Properties predicted by machine learning for known or invented materials

Task: estimate the ML-r2SCAN+U and HSE06 result for rhombohedral Gd(HCO2)3 in R3m, no. 160.
Answer: electronic part of the relative permittivity (ε_el) 2.76

Task: estimate the ML-r2SCAN result for BaSc2Se4 in Pnma.
Answer: electronic dielectric permittivity ε_el (r2SCAN meta-GGA) 7.40

Q: What does ML-r2SCAN+U and HSE06 give for monoclinic Sr3TiAu2O6 in P21, no. 4?
A: The electronic part of the relative permittivity (ε_el) is 4.21.

Q: What does ML-r2SCAN give for Re3SeBr3Cl4 in P3m1?
A: The electronic dielectric permittivity ε_el (r2SCAN meta-GGA) is 5.10.

Task: estimate the ML-r2SCAN result for triclinic Be4Zn2Ge3O12 in P-1, no. 2.
Answer: electronic part of the relative permittivity (ε_el) 3.28

Q: What does ML-r2SCAN+U and HSE06 give for trigonal BiCr(PO4)2 in P-3m1, no. 164?
A: The electronic part of the relative permittivity (ε_el) is 3.57.

Task: estimate the ML-HSE06 result for hexagonal Ba3N6Ge4O26 in P-62m, no. 189.
Answer: electronic part of the relative permittivity (ε_el) 2.69

Q: What does ML-r2SCAN give for triclinic calcium disulfate (CaS2O7) in P-1, no. 2?
A: The electronic part of the relative permittivity (ε_el) is 2.14.

Q: What does ML-r2SCAN give for monoclinic Sr2CaP2Se4O4 in C2/c, no. 15?
A: The electronic part of the relative permittivity (ε_el) is 4.23.

Task: estimate the ML-r2SCAN result for orthorhombic PrHgInS4 in Imma, no. 74.
Answer: electronic dielectric permittivity ε_el (r2SCAN meta-GGA) 7.35

Q: What does ML-HSE06 give for monoclinic Y2NbO6 in P21/c, no. 14?
A: The electronic part of the relative permittivity (ε_el) is 4.47.

Task: estimate the ML-r2SCAN result for tetragonal InSiO3 in I41/a, no. 88.
Answer: electronic part of the relative permittivity (ε_el) 3.58